Estimates from a network trained on simulations for real and hypothetical materials

When AlCoMg<sub>4</sub>H<sub>2</sub> [P2<sub>1</sub>] is calculated with ML-r²SCAN+U, with HSE06's ε∞, the low-frequency dielectric constant is 20.1. We ran ML-DFT (r2SCAN) on VAg<sub>2</sub>LiO<sub>4</sub> [P-1] and found that its low-frequency dielectric constant is 10.3. When CaGa2P2O7 [R32] is calculated with ML-DFT (r2SCAN), the low-frequency dielectric constant is 8.1. When CoSrO<sub>3</sub> [P2<sub>1</sub>2<sub>1</sub>2<sub>1</sub>] is calculated with ML-r²SCAN+U and HSE06, the low-frequency dielectric constant is 14.2. We ran ML-r²SCAN and r²SCAN+rVV10 on Ga<sub>2</sub>HgS<sub>4</sub> [I-42m] and found that its low-frequency dielectric constant is 10.8. When Ca3Cu2F12 [P21212] is calculated with ML-DFT (r2SCAN), the low-frequency dielectric constant is 7.8. We ran ML-r²SCAN+U and HSE06 on CrTbTeO<sub>6</sub> [P-31c] and found that its low-frequency dielectric constant is 12.1. When Cd<sub>3</sub>ZnLi<sub>8</sub>Se<sub>4</sub>S<sub>4</sub> [C2/c] is calculated with ML-DFT (r2SCAN), the low-frequency dielectric constant is 9.7. When Rb2PaF7 [C2/c] is calculated with ML-DFT (r2SCAN), the low-frequency dielectric constant is 9.2. When CaLaCuSeS2 [Cmcm] is calculated with ML-DFT (r2SCAN), the low-frequency dielectric constant is 14.9. We ran ML-r²SCAN and HSE06 on TiAgF<sub>4</sub> [C2/m] and found that its low-frequency dielectric constant is 7.8. We ran ML-DFT (r2SCAN) on LiBO<sub>2</sub> [Pca2<sub>1</sub>] and found that its low-frequency dielectric constant is 7.2. We ran ML-r²SCANh on TaTi<sub>3</sub>Hf<sub>2</sub>CsO<sub>13</sub> [P-1] and found that its low-frequency dielectric constant is 15.2. We ran ML-r²SCAN and r²SCAN+rVV10 on CdOHBr [P2<sub>1</sub>/m] and found that its low-frequency dielectric constant is 7.7. When Cr<sub>3</sub>GaMn<sub>2</sub>S<sub>8</sub> [R-3m] is calculated with ML-r²SCAN and PBEsol+U, the low-frequency dielectric constant is 12.5. We ran ML-r²SCAN+U and HSE06 on Ba<sub>2</sub>CoRu<sub>2</sub>O<sub>6</sub>Cl<sub>2</sub> [Pnnm] and found that its low-frequency dielectric constant is 13.7. When BaCu3Mn4O12 [R-3m] is calculated with ML-r²SCAN, with HSE06's ε∞, the low-frequency dielectric constant is 20.7. When CaSiN<sub>2</sub> [I-42d] is calculated with ML-DFT (r2SCAN), the low-frequency dielectric constant is 14.6. We ran ML-r²SCAN and HSE06 on CaZrTiBi2PbO9 [C2] and found that its low-frequency dielectric constant is 63.3. When TlAg<sub>3</sub>O<sub>2</sub> [Cm] is calculated with ML-DFT (r2SCAN), the low-frequency dielectric constant is 15.3. We ran ML-r²SCAN, with HSE06's ε∞ on CuSiO<sub>3</sub> [R-3] and found that its low-frequency dielectric constant is 4.55. We ran ML-r²SCAN+U and HSE06 on Pt<sub>3</sub>NiZnO<sub>8</sub> [R-3m] and found that its low-frequency dielectric constant is 8.9. When Al<sub>3</sub>AgP<sub>2</sub>S<sub>2</sub> [P-4m2] is calculated with ML-r²SCAN and r²SCAN+rVV10, the low-frequency dielectric constant is 8.3. We ran ML-r²SCANh on V<sub>2</sub>PdZn<sub>2</sub>O<sub>8</sub> [P-1] and found that its low-frequency dielectric constant is 10.2. When Ag<sub>2</sub>Ba<sub>2</sub>Se<sub>3</sub> [R-3m] is calculated with ML-r²SCAN and r²SCAN+rVV10, the low-frequency dielectric constant is 13.5. We ran ML-r²SCAN+U and PBEsol+U on Mo<sub>2</sub>Ba<sub>5</sub>O<sub>10</sub> [Cc] and found that its low-frequency dielectric constant is 25.0. When EuCaC<sub>4</sub> [P2] is calculated with ML-DFT (r2SCAN), the low-frequency dielectric constant is 17.5. When Th<sub>3</sub>Zn<sub>3</sub>ScF<sub>21</sub> [Cmc2<sub>1</sub>] is calculated with ML-PBE0, the low-frequency dielectric constant is 9.7. We ran ML-r²SCAN and r²SCAN+rVV10 on SrGaInSe4 [P4/nbm] and found that its low-frequency dielectric constant is 10.2. We ran ML-r²SCAN and r²SCAN+rVV10 on Mo3Se4S2 [P-6m2] and found that its low-frequency dielectric constant is 12.3. When Ti<sub>2</sub>Ba<sub>3</sub>O<sub>7</sub> [I4/mmm] is calculated with ML-r²SCAN0, the low-frequency dielectric constant is 75. When Li<sub>9</sub>K<sub>9</sub>P<sub>4</sub>N<sub>2</sub> [Amm2] is calculated with ML-DFT (r2SCAN), the low-frequency dielectric constant is 11.7.